ML-r2SCAN+U+rVV10 gives TlGeTe (R-3m) (remark: without LO-TO splitting) a top zone-centre optical mode of 230 cm^-1.

ML-HSE06+SOC gives a GaAs/In0.3125Al0.5625Ga0.125P heterostructure grown on AlAs0.375P0.625(001) (remark: this method failed a lab check) a VBM of the first layer relative to the second layer of 0.9 eV.